Estimated by a model fitted to DFT

Calculations on the vacancy-Ni pair (v_{O}–Ni_{Zr}) in monoclinic ZrO2 [No. 14] with estimated HSE06 hybrid DFT yield a pair binding energy (energy cost of separating the pair) for (Ni_{Zr}–v_{O})^{••} formed from Ni_{Zr}^{×} + v_{O}^{••} of 0.9 eV.
With ML-predicted HSE06 hybrid DFT, we obtain for the S-Al pair (S_{O}–Al_{Hf}) in HfO2 [No. 29] a pair binding energy (energy cost of separating the pair) for (Al_{Hf}–S_{O})^{•••••} formed from Al_{Hf}′ + S_{O}^{••••••} of 3.65 eV.